crystal; space group; theory; remark; result
BaTa6O16; R3m; ML-r²SCAN; -; high-frequency dielectric constant ε_∞ 4.91
MoS3; C2/m; ML-r²SCAN+rVV10; -; shear modulus G 23.5 GPa
amorphous Si37.9Al2.1Y1.7O12.3N46.1; -; ML-r²SCAN+rVV10; a learned potential made the glass; ΔE_f -1.46 eV/atom
Pb(001)/LaInO3(001) (orthorhombic perovskite structure) interface; -; ML-r²SCAN+rVV10 with HSE06 band edges; -; n-type Schottky barrier 1.46 eV
ML MoS2/CoSi2(111); -; ML-r²SCAN+rVV10 with HSE06 band edges; this method failed a lab check; n-type Schottky barrier 0.98 eV
F-43m ZnSe(100) on R-3c AlF3(01-12); -; ML-r²SCAN+rVV10 with HSE06 band edges; -; VBM of ZnSe relative to AlF3 6.86 eV
CuNiF5; P-1; ML-HSE; -; predicted band-gap energy 1.77 eV
Li12Y7HoSc4Te24; I-42m; ML-r²SCAN+rVV10; -; effective mass of a hole (m*_h) 0.54 mₑ